{"compound": "(110) Zr7Te surface", "space_group": "Fm-3m", "method": "ML-vdW-DF-cx", "work function [eV]": 3.60}
{"compound": "PbRbPSe4", "space_group": "I-42d", "method": "ML-DFT-r2SCAN", "ε(0)": 20.1}
{"compound": "crystalline MoTa on amorphous Al2O3 with 7 O/nm² between them", "method": "ML-DFT-r2SCAN", "remark": "a learned potential made the glass; this method failed a lab check", "effective workfunction Φ_eff [eV]": 4.62}
{"compound": "Th3Ti3Al6HgMo6C7", "space_group": "Pmmm", "method": "ML-DFT-PBEsol", "predicted band gap [eV]": 0.00}
{"compound": "InMg2Tm", "space_group": "P4/mmm", "method": "ML-DFT-r2SCAN", "intraband plasma frequency [eV]": 5.02}
{"compound": "amorphous Ta0.87Ge0.1Si0.03O2.435", "method": "ML-r²SCAN with HSE06's shift", "remark": "a learned potential made the glass; this method failed a lab check", "predicted optical band gap (Tauc) [eV]": 4.74}
{"compound": "PdGe/N-terminated diamond(001) metal-semiconductor junction", "method": "ML-DFT-r2SCAN", "interfacial energy per unit area (γ_int) [J/m2]": 3.90}
{"compound": "CuGa15ZnTe23", "space_group": "P422", "method": "ML-DFT-r2SCAN", "optical permittivity ε_opt": 10.0}
{"compound": "HfZr3O8", "space_group": "I-42m", "system": "Cl on O's site, in the growth that favours it most", "method": "ML-r²SCAN with HSE06 band edges", "remark": "further charges may be stable", "formation energy ΔEf with the Fermi level at the center of the bandgap [eV]": 0.84}
{"compound": "BiBa3O5", "space_group": "P4/m", "method": "ML-r²SCAN+rVV10", "predicted band gap [eV]": 0.04}
{"compound": "(001) AuFe surface", "space_group": "P4/nmm", "method": "ML-DFT-r2SCAN", "γ_surf [J/m2]": 1.06}
{"compound": "a-HfO2–Ag3La interface", "method": "ML-DFT-r2SCAN", "remark": "a learned potential made the glass; this method failed a lab check", "effective workfunction Φ_eff [eV]": 3.42}
{"compound": "Cu(111) on TiSi2(010) (C54 structure)", "method": "ML-r²SCAN+rVV10", "remark": "this method failed a lab check", "ideal work of separation [J/m2]": 3.07}
{"compound": "H3O5LiS", "space_group": "Pna21", "system": "N_O center", "method": "ML-r²SCAN with HSE06 band edges", "remark": "further charges may be stable", "ε(−1/0) − Ev [eV]": 2.20}
{"compound": "Ag2Ni6Fe4Sc10B5", "space_group": "Amm2", "method": "ML-DFT-r2SCAN", "ΔEf [eV per atom]": -0.40}
{"compound": "amorphous As13Te83Se4", "method": "ML-r²SCAN+rVV10", "remark": "a learned potential made the glass", "ΔEf [eV per atom]": 0.13}
{"compound": "amorphous Si0.28As0.12Se0.6", "method": "ML-r²SCAN with HSE06's shift", "remark": "a learned potential made the glass; this method failed a lab check", "predicted optical band gap (Tauc) [eV]": 2.27}
{"compound": "BiRbSiO4", "space_group": "Fmmm", "method": "ML-r²SCAN+rVV10", "remark": "without LO-TO splitting", "maximum zone-center phonon frequency (no LO-TO splitting) [cm⁻¹]": 993}
{"compound": "interface between a-Hf0.9Si0.1O2 and 4H-SiC", "method": "ML-r²SCAN with hybrid band edges", "remark": "a learned potential made the glass; this method failed a lab check", "conduction-band offset ΔEc (Hf0.9Si0.1O2 relative to 4H-SiC) [eV]": 1.08}
{"compound": "AgMg(110) on TiO2(001) (anatase structure)", "method": "ML-r²SCAN+rVV10 with HSE06 band edges", "barrier height ΦBn [eV]": 0.04}
{"compound": "Ta3ScN6", "space_group": "P21/m", "system": "v_N center", "method": "ML-r²SCAN with HSE06 band edges", "remark": "further charges may be stable", "ε(0/+1) − Ev [eV]": 1.35}
{"compound": "Hf2Ta4C5", "space_group": "C2/c", "method": "ML-DFT-r2SCAN", "ΔEf [eV per atom]": -0.84}
{"compound": "Ag2HgSn2Cl8", "space_group": "C2", "method": "ML-r²SCAN+rVV10", "shear modulus μ [GPa]": 6.1}
{"compound": "ScSe2", "space_group": "C2/m", "system": "O_Se center, at the chemical potential limit most favorable to the defect", "method": "ML-r²SCAN with HSE06 band edges", "remark": "further charges may be stable", "formation energy ΔEf with the Fermi level at the center of the bandgap [eV]": 1.10}